ML-HSE06 hybrid DFT gives AgInGe$_{2}$O$_{6}$ in C2/c a predicted least direct gap of 2.42 eV.
ML-HSE06 hybrid DFT predicts that cobalt orthoborate (Co$_{3}$(BO$_{3}$)$_{2}$) in P2$_{1}$2$_{1}$2 has a predicted least direct gap of 4.31 eV.
ML-HSE06 hybrid DFT gives KSi$_{4}$As$_{3}$O$_{14}$ in P$\bar{1}$ a predicted least direct gap of 6.19 eV.
ML-r2SCAN+rVV10 gives SrI$_{7}$ in P$\bar{1}$ a predicted least direct gap of 1.18 eV.
ML-HSE06 hybrid DFT gives Ge3Te2S in P3m1 a predicted least direct gap of 0.96 eV.
ML-r2SCAN+rVV10 predicts that K2LuYS4 in P2/m has a predicted least direct gap of 2.81 eV.
ML-r2SCAN+rVV10 gives NaLiCeS$_{3}$ in P2$_{1}$/m a predicted least direct gap of 1.23 eV.
ML-r2SCAN meta-GGA predicts that Sc$_{2}$WO$_{5}$ in P1 has a predicted least direct gap of 0.88 eV.
ML-HSE06 hybrid DFT gives Ba$_{3}$Mg(CO)$_{3}$ in P6$_{3}$/m a predicted least direct gap of 2.37 eV.
ML-DFT (PBEsol) predicts that Ba10Al3Ga2H5O15 in P21 has a predicted least direct gap of 3.73 eV.
ML-HSE06 hybrid DFT predicts that Ca3BiSb in Pmmn has a predicted least direct gap of 1.09 eV.
ML-DFT (PBEsol) predicts that MgNb2O4 in Cmm2 has a predicted least direct gap of 1.35 eV.
ML-HSE06 hybrid DFT predicts that dolomite-type MgSn(BO$_{3}$)$_{2}$ has a predicted least direct gap of 6.10 eV.
ML-HSE06 hybrid DFT gives NaIn2N2 in Cm a predicted least direct gap of 1.27 eV.
ML-r2SCAN+rVV10 predicts that Sr2SbAt in R-3m has a predicted least direct gap of 1.51 eV.
ML-DFT (PBEsol) gives ordered Rb$_{0.25}$K$_{0.5}$Li$_{0.25}$Pb in Cmcm a predicted least direct gap of 0.40 eV.
ML-HSE06 hybrid DFT predicts that Ni$_{3}$MoO$_{6}$ in P2$_{1}$/c has a predicted least direct gap of 2.49 eV.
ML-r2SCAN+rVV10 gives C$_{6}$H$_{8}$Cr$_{2}$N$_{4}$O$_{6}$S in P$\bar{1}$ a predicted least direct gap of 1.94 eV.
ML-HSE06 hybrid DFT gives CuS3Br in P-1 a predicted least direct gap of 2.29 eV.
ML-GW (G0W0@r2SCAN) predicts that Ba$_{2}$ThS$_{6}$ in P4$_{2}$/nmc has a predicted least direct gap of 3.11 eV.
ML-r2SCAN meta-GGA predicts that SrAu2O2 in I41/amd has a predicted least direct gap of 1.74 eV.
ML-r2SCAN meta-GGA predicts that CsAgHfTe2S in P21/m has a predicted least direct gap of 0.47 eV.
ML-HSE06 hybrid DFT predicts that FeAs2Te2O10 in C2/c has a predicted least direct gap of 2.86 eV.
ML-r2SCAN+rVV10 predicts that C$_{13}$H$_{21}$BrSe$_{4}$S in C2 has a predicted least direct gap of 2.80 eV.
ML-HSE06 hybrid DFT gives HfTaVGeO$_{9}$ in Pc a predicted least direct gap of 3.43 eV.
ML-HSE06 hybrid DFT gives Li$_{2}$MgI$_{4}$ in Fm$\bar{3}$m a predicted least direct gap of 4.54 eV.
ML-r2SCAN+rVV10 gives Ce3Nd2Tl3GeTe10 in Pc (remark: 4f levels left out) a predicted least direct gap of 0.74 eV.
ML-r2SCAN+rVV10 gives Sr$_{4}$CuAuAs$_{2}$ in I$\bar{4}$2d a predicted least direct gap of 0.85 eV.
ML-r2SCAN+rVV10 predicts that La(HZrO$_{2}$)$_{3}$ in R$\bar{3}$c has a predicted least direct gap of 3.71 eV.
ML-HSE06 hybrid DFT predicts that AlP$_{2}$O$_{6}$F in C2/c has a predicted least direct gap of 8.01 eV.
ML-r2SCAN meta-GGA gives lanthanum fluorocarbonate (La(CO$_{3}$)F) in P$\bar{6}$2m a predicted least direct gap of 5.02 eV.
ML-r2SCAN meta-GGA predicts that KNpMo$_{2}$O$_{8}$ in I$\bar{4}$ has a predicted least direct gap of 0.65 eV.